Estimates, from a fitted model

Columns: ML-estimated band gap energy [eV]; ML-estimated heat conductivity [W/(m K)]; ML-estimated T_m [kelvin]; ML-estimated formation enthalpy per atom [eV/atom]; ML-estimated mean atomic volume [Å³]
HgI0.03Cl1.97: 4.25 0.56 546 -0.76 28.0
orthorhombic Ca$_{2}$SmInTe$_{5}$ [Cmc2$_{1}$, no. 36]: 1.36 0.74 1314 -1.37 32.1
ZnTl2Se4: 1.10 0.79 852 -0.40 27.2
CaZrO$_{0.1}$S$_{2.9}$: 2.15 1.59 1621 -2.08 21.4
K$_{0.25}$Cs$_{0.75}$Zn$_{2}$B$_{3}$O$_{7}$: 4.72 2.45 1221 -2.41 13.35
orthorhombic Li$_{0.93}$Zn$_{0.07}$Ge$_{1.95}$Ga$_{0.05}$N$_{3}$ [Cmc2$_{1}$, no. 36]: 3.78 16.9 1587 -0.49 11.23
Pb$_{0.865}$Eu$_{0.135}$Se: 0.52 0.92 1342 -0.72 29.0
NaRb$_{2}$LuBr$_{6}$: 5.61 0.63 1013 -2.10 34.3
Ca$_{1.89}$Sr$_{1.11}$As$_{2}$O$_{8}$: 5.29 2.19 1740 -2.62 13.24
Na3SbS0.05Se3.95: 2.04 0.73 828 -0.83 26.3
Al$_{0.4}$In$_{1.6}$Se$_{3}$: 2.03 0.81 1175 -0.75 27.6
BiSF: 1.73 1.26 936 -1.30 20.1
ZnTe0.6S0.4: 2.40 4.29 1534 -0.76 24.4
Rb$_{2}$VLi$_{0.2}$Ag$_{0.8}$S$_{4}$: 1.75 0.73 981 -1.06 27.9
Be$_{0.03}$Zn$_{0.97}$O: 3.34 21.3 2029 -1.84 11.89
Cs2ZnSi3Te6.8Se1.2: 1.78 0.65 908 -0.60 35.2
Cd$_{0.9}$Ga$_{0.1}$O: 2.65 4.49 1526 -1.40 13.56
Co0.42Zn0.58O: 2.80 5.7 1733 -1.57 10.46
Cu$_{0.61}$Ga$_{0.5938}$In$_{0.0312}$Ge$_{0.385}$S$_{2}$: 2.39 2.00 1226 -0.66 20.0
SmVS$_{4}$: 1.51 1.77 1405 -1.43 22.1
Li5BiCl8: 3.73 0.64 697 -1.70 21.0
La$_{4}$Cd$_{2}$TeO$_{10}$: 3.64 1.29 1788 -2.77 15.85
BaCuTe0.98Se0.02F: 2.36 1.30 1380 -2.10 22.8
Sc6TiNi4O15: 2.92 4.09 2054 -2.96 10.81
LaTlSe$_{2}$: 1.88 1.07 1462 -1.58 31.3
Ga$_{2}$FeTe$_{4}$: 0.99 2.52 1063 -0.38 28.7
InHg$_{4}$As$_{2.58}$Br$_{3.42}$: 1.74 0.467 647 -0.44 28.1
Cs2ZrPd3Se6 [Fmmm]: 1.08 0.99 1153 -0.95 28.2
Li$_{2}$MnSe$_{2}$: 2.78 2.49 1302 -1.19 20.2
BaMgSiSe$_{4}$: 3.28 0.93 1346 -1.43 28.0
Te$_{3}$Pb$_{4}$Se$_{9}$Cl$_{2}$: 1.22 0.500 781 -0.34 28.1
Lu$_{2}$TiS$_{5}$: 0.98 1.55 1718 -1.94 19.65